Source of all values: a machine-learned model estimating the named method's output, not calculations or measurements. Some random noise has been added.

Entry for Sb on the Te sublattice in the first coordination shell of Si occupying one Te site in zinc-blende CdTe: ML-predicted HSE06 complex binding energy (sum of the two neutral formation energies minus that of the neutral pair) = 0.4 eV.
For the interfacial segregation energy (energy at the preferred interface site, taking the semiconductor interior as zero) of interstitial Au at the boundary between Ge(111) and a film of Pt (remark: an idealized interface), ML-predicted r2SCAN yields -2.2 eV.
In the case of V(110) on rutile-type TiO2(100) with 12.3 atoms of Al per square nanometre where the two meet (remark: not checked against measurements), the work of adhesion (energy per area to part the interface into relaxed surfaces, leaving the impurity where the energy is lower) from ML-predicted r2SCAN is 1.31 J/m2.
For a system consisting of a film of Co(0001) on ZrO2(101) (tetragonal zirconia structure) with 11.0 H atoms per square nanometre at the interface (remark: this method failed a lab check: a work of adhesion's change between two substrates), the ML-predicted r2SCAN+rVV10 interfacial work of separation (both surfaces relaxed, impurity retained by the one that binds it more strongly) is about 0.7 J/m2.
In the ML-predicted HSE06 description of a single Cl atom replacing S adjacent to Te at a site normally held by S in monolayer WS2, the pair binding strength (energy by which the neutral pair lies below its separate neutral constituents) is 0.38 eV.
When a single Pd interstitial at an interface site in the WSi2/Si(001) stack (remark: an idealized interface) is treated with ML-predicted r2SCAN, the segregation energy (minimum dopant energy over interface sites minus its energy within the semiconductor) is -1.8 eV.
In the ML-predicted HSE06 description of interstitial S and O on the Se sublattice in adjacent positions in the ZnSe lattice, the binding energy (neutral pair relative to its separate neutral parts, positive if bound) is 1.6 eV.
For a single F interstitial paired with Re on the Ga sublattice at nearest-neighbour distance in crystalline InGaZnO4, with Ga and Zn ordered in rows, ML-predicted HSE06 gives the pair dissociation energy (energy needed to split the neutral pair into isolated neutral defects) as 2.4 eV.
If you need the relaxed work of separation (cost per unit area of detaching the film, with the impurity on the more favourable face) for an overlayer of Bi(0001) on Sc-ended aluminium diboride-type ScB2(0001) with H at an areal density of 8.1 nm^-2 at the buried interface (remark: not checked against measurements), ML-predicted r2SCAN gives about 0.6 J/m².
The ML-predicted r2SCAN functional places the interfacial dopant segregation energy for the Na_i defect at the plane of contact between amorphous ErLaO3 and Si(001) (remark: an idealized interface; a learned potential made the glass) at -3.4 eV.
ML-predicted HSE06 predicts the pair binding energy for Pd at a site normally held by Ga as a nearest neighbour of Sb substituting for N in wurtzite GaN (remark: all defects neutral) to be 3.0 eV.
Note on the Ag(111)/anti-rutile-type Ti2N(101) interface after the addition of a sheet density of 5.3e14 H atoms per cm² (remark: this method has passed no lab check, and failed one on pairs that react): relaxed adhesion energy (work per area to split the interface, minimized over which surface keeps the impurity) with ML-predicted r2SCAN+rVV10 is 1.54 J/m2.
Here the solute segregation energy (energy with the dopant at its preferred interface site less that with it in the semiconductor) for one Pt atom in an interstitial position located at the Si(001)/Sc3Si5 boundary (remark: an idealized interface) is given by ML-predicted r2SCAN as -3.1 eV.
